Approximate values from a learned model for real and hypothetical materials:

indium zinc gallium zirconium oxide glass (In0.42Zn0.34Ga0.19Zr0.05O1.355) by ML-r²SCAN+rVV10 (remark: a learned potential made the glass) -> density (d) 6.13 g/cm^3
Ca4Sc8Te3Au3Se6 [P2/m] by ML-r2SCAN -> modulus of rigidity 33.7 GPa
NbAs2Se2(01-18) slab [R-3m] by ML-r2SCAN -> meta-GGA (r2SCAN) adsorption energy for *H -0.02 eV
Ti-La-O glass (cation ratio Ti:La = 91:9) by ML-r²SCAN+rVV10 (remark: a learned potential made the glass) -> formation energy E_f -3.36 eV atom⁻¹
Na2Ca5V2GeO13 [Pmn21], at 300 K by ML-r2SCAN -> monoisotopic lattice thermal conductivity 1.57 W/m·K
Se3S glass by ML-r²SCAN+rVV10 (remark: a learned potential made the glass) -> elastic modulus 10.8 GPa
SrCaPdSi3 [Fmmm] by ML-r2SCAN -> plasma frequency 3.18 eV
indium silicon oxide glass (In0.58Si0.42O1.71) by ML-r²SCAN with HSE06's shift (remark: a learned potential made the glass; this method failed a lab check) -> predicted Tauc gap 3.29 eV